Formula, Space group, System, Functional, Remark, Result
1L-InSe contacted by ZrSiSe, -, -, ML-r2SCAN+rVV10 with HSE06 band edges, this method failed a lab check, n-SBH 0.83 eV
Nd2YMgAl2Fe17, #156, (11-20) surface, ML-r²SCAN, -, work function 3.65 eV
BaWO3F2, #4, -, ML-HSE06, -, estimated band gap 5.27 eV
a-SbTeSe (atomic ratio Sb:Te:Se = 40:19:41), -, -, ML-r2SCAN with HSE06's shift, a learned potential made the glass; this method failed a lab check, estimated optical band gap (Tauc) 1.06 eV
FrRb5Zn2O5, #8, (10-1) surface, ML-r2SCAN+U, -, IP 2.22 eV
La4In2Se9, #165, (0001) surface, ML-r2SCAN+rVV10, -, surface energy γ 0.44 J/m2
MgGeBi2, #166, -, ML-r²SCAN, -, B0 49.1 GPa
Mn3Sb(PS4)6, #146, -, ML-r2SCAN+U, -, modulus of elasticity in shear 13.3 GPa
BaBiScSe4, #12, -, ML-r2SCAN+rVV10, -, conduction-band effective mass 0.65 m₀
Zr2H4N8O6, #2, -, ML-r2SCAN+rVV10, -, hole effective mass 4.6 m₀
RbCd3V3O11, #14, "Rb monovacancy (v_Rb), in the growth that favours it most", ML-r2SCAN with HSE06 band edges, further charges may be stable, defect formation energy E^f for a mid-gap Fermi level 0.69 eV
"FeSi2(110)/CaS(100), fit 2", -, -, ML-r2SCAN+rVV10, this method failed a lab check, work of separation W_sep 0.78 J/m2
ZnCdRh4O8, Pnma, -, ML-r²SCAN, without LO-TO splitting, highest-frequency Γ mode without LO–TO splitting 657 cm^-1
a-AgPbTeSe (atomic ratio Ag:Pb:Te:Se = 61:17:4:18), -, -, ML-r2SCAN+rVV10, a learned potential made the glass, energy of formation -0.04 eV atom⁻¹
TaVPt, #74, -, ML-r²SCAN, -, formation energy per atom -0.50 eV atom⁻¹
"tetragonal HfO2(001)/Cu3TaSe4(110), fit 2", -, -, ML-r2SCAN+rVV10, this method failed a lab check, work of separation W_sep 0.62 J/m2
Rb2RuI6, #36, -, ML-r2SCAN+rVV10, -, conduction-band effective mass 3.8 m₀
Ba4Mg3Hg2S3O6, #3, -, ML-r²SCAN, -, ε(0) 17.1
PdCoO2(01-12)/Ba2BiSbO6(10-14), -, -, ML-r2SCAN+rVV10, this method failed a lab check, work of separation W_sep 1.24 J/m2
lanthanum oxyfluoride, #129, Cl-on-O substitution (ClO), ML-r2SCAN with HSE06 band edges, further charges may be stable, (+1/0) charge transition level above the VBM 5.35 eV
SrMnO(BO3), Pnma, "(100) surface, from the bulk band edges", ML-HSE06, -, IP 6.51 eV
Sr2Cd2O2SeS, #156, -, ML-r²SCAN, -, hole effective mass 1.05 m₀
Na3Pr2YO6, #70, -, ML-r2SCAN+rVV10, -, hole effective mass 2.58 m₀
KNaLi2CeO4, #3, -, ML-r²SCAN, -, conduction-band effective mass 42 m₀
amorphous Hf33In29Ga20Sn18 oxide, -, -, ML-r2SCAN+rVV10, a learned potential made the glass, ρ 7.41 g/cm3
CdP2(100) on an AgLaOS(001) substrate, -, -, ML-r2SCAN+rVV10 with HSE06 band edges, -, valence band offset (CdP2 relative to AgLaOS) 0.06 eV
Na3Ca2NpS6, C2/m, -, ML-r2SCAN+rVV10, -, B0 44.0 GPa
HfSc6Si2O15, #63, -, ML-r²SCAN, -, ε(0) 13.7
Mg3Be–amorphous ZrO2 interface, -, -, ML-r²SCAN, a learned potential made the glass; this method failed a lab check, metal gate effective work function 3.55 eV
NaGaSb2, P42/mnm, "(102) surface, from the bulk band edges", ML-r²SCAN, -, IP 4.25 eV
YWMg, #186, (30-31) surface, ML-r²SCAN, -, work function 3.30 eV
Al0.875Ga0.125P0.6875Sb0.3125/In0.5625Ga0.4375As0.375P0.625 on GaAs(001), -, -, ML-HSE06+SOC, this method failed a lab check, valence band offset (Al0.875Ga0.125P0.6875Sb0.3125 relative to In0.5625Ga0.4375As0.375P0.625) 0.04 eV